Calculated results with some random noise added

| Formula | Case | Theory | Remark | Result |
|---|---|---|---|---|
| low quartz (SiO2) | first-neighbour pair formed by one F atom in an interstitial position and B occupying one Si site | approximate HSE06 | B_Si–F_i(0) can rearrange into a lower defect; B_Si–F_i can rearrange into a lower defect | 0/-1 thermodynamic level (from VBM) 4.03 eV |
| monoclinic HfO2 | S_O-Si_Hf complex | approximate HSE06 | a level of S_O–Si_Hf may be missing | neutral complex dissociation energy 1.88 eV |
| Cu2O | interstitially diffusing Mn, q = +1, cuprite, unpaired electrons: 4 | approximate r2SCAN | In r2SCAN a form with the displaced host atom further from the guest, or the host further rearranged, lies up to 0.3 eV below the lowest compact form | migration barrier (in all three dimensions) 0.71 eV |
| A-La2O3 | vacancy of O next to a vacancy of O | approximate HSE06 | - | position of the -3/-4 level above the VBM 5.12 eV |